Surrogate-model predictions for possibly hypothetical materials (not simulated directly):

Formula & Space group & Method & Remark & Result \\
\hline
Ta$_4$GeN$_2$Te$_2$ & P6$_3$/mmc & ML-r²SCAN & - & E$_f$ -0.68 eV atom⁻¹ \\
Ho$_2$FePt$_3$ & R$\bar{3}$m & ML-r²SCAN & 4f levels left out & estimated bandgap 0.00 eV \\
interface of In$_{0.1875}$Al$_{0.75}$Ga$_{0.0625}$As$_{0.9375}$P$_{0.0625}$ with In$_{0.3125}$Al$_{0.6875}$As$_{0.9375}$P$_{0.0625}$ (substrate: InP(001)) & - & ML-HSE06 with spin–orbit coupling & this method failed a lab check & E$_c$(In$_{0.3125}$Al$_{0.6875}$As$_{0.9375}$P$_{0.0625}$) - E$_c$(In$_{0.1875}$Al$_{0.75}$Ga$_{0.0625}$As$_{0.9375}$P$_{0.0625}$) 0.04 eV \\
film of Mn$_5$Ge$_3$ (10$\bar{1}$0) [P6$_3$/mcm] on Ge$_2$Sb$_2$Te$_5$ (0001) [P$\bar{3}$m1] & - & ML-r2SCAN+rVV10 with HSE06 band edges & this method failed a lab check & Schottky barrier to the conduction band 0.07 eV \\
Ca$_2$Mg$_3$Cu$_{16}$Rh$_2$ & P4/mmm & ML-r²SCAN & - & estimated bandgap 0.00 eV \\
Sc$_5$Ge$_3$HN$_7$ & Pm$\bar{3}$m & ML-r²SCAN & - & room-temperature resistivity 29.6 μΩ-cm \\
CuMg$_4$O$_5$ & C2/c & ML-r2SCAN+U & - & E$_f$ -2.57 eV atom⁻¹ \\
Sr (111)/LiYF$_4$ (101) interface & - & ML-r2SCAN+rVV10 with HSE06 band edges & - & Schottky barrier to the conduction band 1.97 eV \\